Surrogate-model predictions.

ML-r²SCAN+rVV10 with HSE06 band edges predicts that the tetragonal LaCuOSe(102)/orthorhombic Sb2S3(101) interface, fit 2 has a valence band offset of the film with respect to the substrate of 1.2 eV.
ML-r²SCAN+rVV10 gives 4H SiC(10-10) on Pm-3m HoTl(111) (remark: this method failed a lab check) a work of separation (WoS) of 3.0 J/m².
ML-r²SCAN+rVV10 gives Al2Mg2Se5 (space group R-3m, rhombohedral) an estimated band gap of 1.7 eV.
ML-HSE06 gives C12H8LiF6N6P (space group P-1) an estimated band gap of 4.1 eV.
ML-DD-RSH-CAM with spin-orbit coupling gives CaO3Tl4 (space group R-3m, rhombohedral) an estimated band gap of 1.4 eV.
ML-r²SCAN and r²SCAN+rVV10 gives AlBi2GeInP2S12 (space group I-4, tetragonal) a total (electronic + ionic) dielectric constant of 21.
ML-r²SCAN+U gives Cu2LaLiO4 (space group I4/mmm, tetragonal) a bulk modulus B of 139 GPa.
ML-r²SCAN gives the (10-10) facet of HfTe2 (hafnium ditelluride) (space group P-3c1, trigonal) an electron work function of 5.0 eV.
ML-r²SCAN gives BiLi3O6Zn2 (space group C2/m, monoclinic) a ΔE_f of -1.7 eV atom⁻¹.
ML-r²SCAN+rVV10 with HSE06 band edges gives ML GaS supported on Rh(100) (remark: this method failed a lab check) an electron injection barrier of 1.0 eV.
ML-r²SCAN and PBEsol+U gives As4Be4Ge3Te7 (space group P42/nmc, tetragonal) a high-frequency dielectric constant of 16.
ML-r²SCAN with hybrid band edges predicts that the Nb0.7La0.3O2.2/ML WS2 heterojunction (remark: a learned potential made the glass; this method failed a lab check) has a conduction band offset (insulator relative to the semiconductor) of 0.8 eV.
ML-HSE06 + SOC gives MgS/Al0.875Ga0.125As0.5P0.5 on Ge(110) (remark: this method failed a lab check) a valence band offset of the first layer with respect to the second layer of -2.2 eV.
ML-r²SCAN with HSE06 band edges gives ScCu2Ga deposited on BeTe(001) (remark: this method failed a lab check) an electron injection barrier of 1.4 eV.
ML-r²SCAN+rVV10 gives Bi2Nd3Se(0001) surface (space group P-3m1, trigonal) an electron work function of 3.4 eV.
ML-HSE06 predicts that ZnCo2NiO5 (space group P32) has an estimated band gap of 3.0 eV.
ML-r²SCAN+rVV10 predicts that amorphous Nb44La36Hf20 oxide (remark: a learned potential made the glass) has a density of 6.1 g cm⁻³.
ML-r²SCAN gives Mg2MoTi3 (space group P-3m1, trigonal) a ΔE_f of 0.0 eV atom⁻¹.
ML-r²SCAN predicts that Be2Ge5Sc2W(112) surface (space group P4/mbm, tetragonal) has an electron work function of 4.3 eV.
ML-r²SCAN predicts that a neutral Ni vacancy in MnNi (space group Pmma) (Ni-rich) has an E_form of 1.8 eV.
ML-HSE06 gives BrMnNaO20Sn7 (space group Cmcm, orthorhombic) a total (electronic + ionic) dielectric constant of 14.
ML-r²SCAN with HSE06's shift predicts that a-Al0.56La0.27Bi0.17O1.5 (remark: a learned potential made the glass; this method failed a lab check) has an estimated Tauc band gap of 4.2 eV.
ML-r²SCAN+rVV10 predicts that C10H19NO6 (space group P1, triclinic) has a ΔE_f of -0.5 eV atom⁻¹.
ML-r²SCAN+rVV10 predicts that two-layer BaTa2F12 (remark: this method failed a lab check) has a reversible work of separation per unit interface area of 0.30 J/m².